{"formula": "amorphous silicon aluminum zirconium boron oxynitride (Si0.41Al0.32Zr0.15B0.12O1.384N0.264)", "xc": "ML-r²SCAN+rVV10", "remark": "a learned potential made the glass", "energy of formation from the elements [eV/atom]": -2.74}
{"formula": "amorphous calcium aluminum oxynitride (Ca0.65Al0.35O0.393N0.521)", "xc": "ML-r²SCAN+rVV10", "remark": "a learned potential made the glass", "energy of formation from the elements [eV/atom]": -1.96}
{"formula": "amorphous Sb62Y25Fe13 oxynitride with 53% N", "xc": "ML-r²SCAN+rVV10", "remark": "a learned potential made the glass", "energy of formation from the elements [eV/atom]": -1.29}
{"formula": "Co0.71P0.24Zr0.05 glass", "xc": "ML-r²SCAN", "remark": "a learned potential made the glass", "energy of formation from the elements [eV/atom]": -0.24}
{"formula": "amorphous Sr29Sn9Se62", "xc": "ML-r²SCAN+rVV10", "remark": "a learned potential made the glass", "energy of formation from the elements [eV/atom]": -1.08}
{"formula": "amorphous Lu0.55Al0.31Zr0.14O1.57", "xc": "ML-r²SCAN+rVV10", "remark": "a learned potential made the glass", "energy of formation from the elements [eV/atom]": -3.59}
{"formula": "amorphous Al38P33Ta29 oxide", "xc": "ML-r²SCAN+rVV10", "remark": "a learned potential made the glass", "energy of formation from the elements [eV/atom]": -2.89}
{"formula": "Cu0.79Y0.21 glass", "xc": "ML-r²SCAN", "remark": "a learned potential made the glass", "energy of formation from the elements [eV/atom]": -0.11}